Approximate values: calculated results with some random noise added.

If you need the (-2/-3) level relative to the valence band maximum for the lithium–fluorine complex (Li_Ga–F_i) in wurtzite gallium(III) nitride (remark: Li_Ga–F_i can rearrange into a lower defect), approximate DFT (r2SCAN) gives about 2.04 eV.
We report the approximate r2SCAN (VASP, relaxed) ΔΦ_Bn for the Ga-doped a-Ti0.50(Si,Ge)0.50/Si0.5Ge0.5 contact stack (wide sample 4, dopant occupying Ge site 15 in the film, next to 5 Ti, 2 Ge and 2 Si) as about 0.04 eV.
Using approximate r2SCAN+rVV10, we find that the work of separation for In (101) on top of rock salt-structured HfC (001) is about 2.2 J/m2.
For the tin–tin complex (SnIn–SnIn) in CuAu-I ordered As2GaIn (P-4m2, ordered alloy structure) (remark: Sn_In–Sn_In(+2) can rearrange into a lower defect), the approximate hybrid DFT (HSE06) E_b for Fermi level at the conduction band minimum (> 0 is attractive) is -0.26 eV.
This section concerns the Ag (110)/ML BiOI junction, whose W_ad (unrelaxed) in approximate r2SCAN+rVV10 is about 0.63 J/m2.
The n-type SBH for Au5Sn on 3C-SiC(110) (remark: this method failed its lab check), according to approximate r2SCAN with HSE06 band edges, is 0.37 eV.
Note that the approximate r2SCAN+rVV10 with HSE06 band edges CBO (InTaO4 relative to Gd2O3) for the monoclinic InTaO4 (110)/cubic Gd2O3 (110) heterojunction (remark: 4f levels left out) is -0.54 eV.
We report the approximate hybrid DFT (HSE06) E_b for neutral pair from neutral constituents (> 0 is attractive) for the boron–lithium complex (BBe–LiBe) in bromellite (beryllia) as about 7.67 eV.
Using approximate r2SCAN+rVV10, we find that the W_ad (unrelaxed) for the CoSi2 (111)/ML Bi2Se3 junction is 0.84 J/m2.
What does approximate HSE06 + SOC give for the VBO (In0.8125Ga0.1875P relative to In0.3125Al0.6875As) of the InxGa1−xP (x = 0.8125)–InxAl1−xAs (x = 0.3125) heterointerface, (001) orientation, at the in-plane lattice constant of In0.8125Ga0.1875P? -0.1 eV.
In the approximate r2SCAN (VASP, relaxed) description of the boron dopant replacing germanium at site 3 of atomic plane 3 (coordinated by 2 Ge and 2 Si) at the interface between Si0.5Ge0.5 and amorphous Ti0.50(Si,Ge)0.50, sample 1, the ΔΦ_Bn is about 0.58 eV.
Entry for the Pt(Co) alloy at 850 K: approximate DFT (r2SCAN) GB segregation free energy = 0.09 eV.
